The following values are all machine-learning estimates of the named functional's results, rather than calculations or measurements. Some random noise has been added.

Result for a complex of an extra Al atom between lattice sites and N at a site normally held by Si at nearest-neighbour separation in SiGe (F-43m), ML-estimated HSE06 level, binding energy (energy released when two neutral defects form a neutral pair): 3.5 eV.
According to ML-estimated HSE06, the complex binding energy (sum of the two neutral formation energies minus that of the neutral pair) for an interstitial Co atom adjacent to an extra S atom between lattice sites in silicon equals about 1.4 eV.
With ML-estimated r2SCAN, the segregation energy per atom (most stable interface position minus a position inside the semiconductor) for In at a site normally held by Si where Ga (α-gallium) meets SiGe(001) (remark: an idealized interface) is -0.6 eV.
Estimated interfacial segregation energy for CoSi2 on SiGe(001) with a substitutional Be atom at the interface (remark: an idealized interface) (ML-estimated r2SCAN): -0.56 eV.
When a single Sc interstitial at an interface site in the Fe3Si (D03)/Si(111) stack (remark: an idealized interface) is treated with ML-estimated r2SCAN, the minimum segregation energy (interface minus semiconductor interior, at the most favourable site) is -2.98 eV.
